Estimated by a model fitted to DFT

compound; symmetry; case; theory; migration barrier [eV]
garnet Y3Al5O12; -; migration of the Fe interstitial, q=0; ML-r2SCAN meta-GGA; 0.59
GaN; P63mc; Ta migration by the interstitial mechanism, wurtzite, charge +5; estimated r2SCAN meta-GGA; 1.82
β-gallia; -; migration of the N interstitial, q=-1; ML-estimated r2SCAN meta-GGA; 1.26
anatase titania; -; migration of the W interstitial, q=+2; ML-predicted HSE06 hybrid DFT; 1.81
YOF; R-3m; Be migration by the vacancy mechanism, rhombohedral, on Y's site, paired with a vacancy of Y, charge -4; estimated HSE06 hybrid DFT; 2.47
rock-salt magnesia; -; migration of the N interstitial, q=0; estimated HSE06 hybrid DFT; 1.62
zinc-blende boron nitride; -; migration of the Ge interstitial, q=0; ML-estimated HSE06 hybrid DFT; 1.85
LiTaO3; R3c; Ag migration by the interstitial mechanism, rhombohedral, charge 0; ML-predicted r2SCAN meta-GGA; 1.29
tetragonal zirconium oxide; -; migration of the Ni interstitial, q=0; ML-predicted r2SCAN meta-GGA; 1.38
GeO2; P42/mnm; Ca migration by the interstitial mechanism, rutile, charge +2; ML-estimated HSE06 hybrid DFT; 0.4
zinc-blende ZnTe; -; migration of the Si interstitial, q=-2; estimated HSE06 hybrid DFT; 0.95
Si; Fd-3m; Sc migration by the vacancy mechanism, diamond-cubic, on Si's site, paired with a vacancy of Si, charge -1; ML-predicted HSE06 hybrid DFT; 2.25
fluorite-type cobalt disilicide; -; Si-vacancy-assisted migration of Si-site S; ML-estimated r2SCAN meta-GGA; 2.09
4H-carborundum; -; migration of the Zn interstitial, q=+1; estimated r2SCAN meta-GGA; 1.17
zinc-blende cadmium(II) telluride; -; Cd-vacancy-assisted migration of Cd-site Ti, q=-2; ML-r2SCAN meta-GGA; 1.38
BeO; P63mc; Te migration by the vacancy mechanism, wurtzite, on O's site, paired with a vacancy of O, charge +1; surrogate r2SCAN meta-GGA; 4.44
fcc platinum; -; migration of the H interstitial; ML-predicted r2SCAN meta-GGA; 0.67
diamond-cubic carbon; -; C-vacancy-assisted migration of C-site W, q=+1; ML-predicted HSE06 hybrid DFT; 8.39
θ-aluminium oxide; -; migration of the As interstitial, q=+1; estimated r2SCAN meta-GGA; 0.41
zinc-blende boron monoarsenide; -; B-vacancy-assisted migration of B-site La, q=+1; ML-estimated r2SCAN meta-GGA; 4.31
WSe2; P63/mmc; Cu migration by the interstitial mechanism, bulk 2H, charge +1; surrogate HSE06 hybrid DFT; 0.48
orthorhombic disilicon dinitride oxide; -; migration of the Cr interstitial, q=+3; ML-estimated r2SCAN meta-GGA; 0.81
C54 titanium disilicide; -; Si-vacancy-assisted migration of Si-site Ni; ML-r2SCAN meta-GGA; 1.23
diamond-cubic germanium; -; Ge-vacancy-assisted migration of Ge-site Mo, q=-1; ML-estimated r2SCAN meta-GGA; 1.23
fluorite-type nickel disilicide; -; Si-vacancy-assisted migration of Si-site Be; estimated r2SCAN meta-GGA; 1.57
zircon-type ZrSiO4; -; migration of the Ti interstitial, q=+3; surrogate r2SCAN meta-GGA; 0.54
zinc-blende aluminium arsenide; -; migration of the O interstitial, q=-2; ML-predicted HSE06 hybrid DFT; 2.17
HfO2; Pca21; W migration by the interstitial mechanism, polar orthorhombic, charge +1; ML-estimated r2SCAN meta-GGA; 2.6
fluorite-type calcium difluoride; -; migration of the Sn interstitial, q=+2; ML-estimated HSE06 hybrid DFT; 1.81
GaAs; F-43m; Fe migration by the vacancy mechanism, zinc-blende, on Ga's site, paired with a vacancy of Ga, charge -3; ML-estimated HSE06 hybrid DFT; 2.01
Au; Fm-3m; Pt migration by the vacancy mechanism, fcc, on Au's site, paired with a vacancy of Au; surrogate r2SCAN meta-GGA; 1.09
ZnO; P63mc; B migration by the interstitial mechanism, wurtzite, charge -1; ML-r2SCAN meta-GGA; 1.38